Every entry in this file is a machine-learned estimate of what the listed functional would return, not a calculated or measured result. Some random noise has been added.

Question: For a film of Ru(0001) on baddeleyite-type HfO2(001) with S at a coverage of 0.62 ML at the interface (remark: this method failed a lab check: a work of adhesion's change between two substrates), what is the relaxed adhesion energy (work per area to split the interface, minimized over which surface keeps the impurity) in surrogate r2SCAN+rVV10? Answer: 0.4 J/m².
The table lists the surrogate r2SCAN+rVV10 relaxed work of separation (impurity left on the energetically preferred surface) for Cu3Au(111) on TiSi2(111) (C49 structure) with H impurities at 1.0e15 cm⁻² trapped beneath the film (remark: this method has passed no lab check, and failed one on pairs that react) as 1.5 J/m².
In this work, the work of separation (relaxed, with the impurity staying on whichever surface gives the lower energy) for a film of Cu3Au(111) on CaF2(111) (fluorite structure) with 4.5e14 Ti atoms per square centimetre at the interface (remark: not checked against measurements) at the surrogate r2SCAN level is about 0.9 J/m2.
The surrogate r2SCAN value of the separation energy per unit area (after relaxation, impurity kept on the side that minimizes the energy) for Cr(110) deposited over 1.4e14 S atoms per square centimetre on rock salt-type VN(110) (remark: not checked against measurements) is 3.36 J/m2.
For the interface between Rh(001) and spinel-type ZnGa2O4(001) containing Al at a dose of 8.7e14 cm^-2 (remark: not checked against measurements), the interfacial work of separation expected from surrogate r2SCAN is 2.3 J/m².
